Estimates from a network trained on simulations:

Task: estimate the ML-r²SCAN result for Ba$_{3}$Mg$_{2}$O$_{33}$Ti$_{16}$ (space group P-3m1).
Answer: vibrational free energy (100 K) 66.7 meV/atom

Task: estimate the ML-r²SCAN result for NaRu2O6 (space group P321).
Answer: vibrational free energy (100 K) 67.8 meV/atom

Q: What does ML-r²SCAN+rVV10 give for Se$_{3}$TeZn$_{4}$ (space group P-43m)?
A: The vibrational free energy (100 K) is 21.5 meV/atom.

Task: estimate the ML-r²SCAN result for Al$_{2}$HgSe$_{4}$ (space group I-4).
Answer: vibrational free energy (100 K) 26.9 meV/atom

Q: What does ML-r²SCAN give for ErPPd (space group F-43m)?
A: The vibrational free energy (100 K) is 24.5 meV/atom.

Q: What does ML-r²SCAN give for LiH2AsO4 (space group Pna21)?
A: The vibrational free energy (100 K) is 132.0 meV/atom.

Task: estimate the ML-r²SCAN result for LaO$_{6}$Y$_{3}$ (space group Cmc2$_{1}$).
Answer: vibrational free energy (100 K) 54.1 meV/atom

Task: estimate the ML-r²SCAN+rVV10 result for IrNb3S8 (space group C2/c).
Answer: vibrational free energy (100 K) 44.2 meV/atom

Q: What does ML-r²SCAN+U give for As$_{16}$Co$_{3}$CuO$_{48}$Zn$_{4}$ (space group P2$_{1}$)?
A: The vibrational free energy (100 K) is 74.7 meV/atom.

Q: What does ML-r²SCAN+rVV10 give for Br$_{5}$CsPb$_{2}$ (space group I4/mcm)?
A: The vibrational free energy (100 K) is 1.2 meV/atom.

Q: What does ML-r²SCAN+rVV10 give for In$_{2}$OSi (space group I-42d)?
A: The vibrational free energy (100 K) is 33.4 meV/atom.

Q: What does ML-r²SCAN+U give for MnSnO4 (space group Cmmm)?
A: The vibrational free energy (100 K) is 75.5 meV/atom.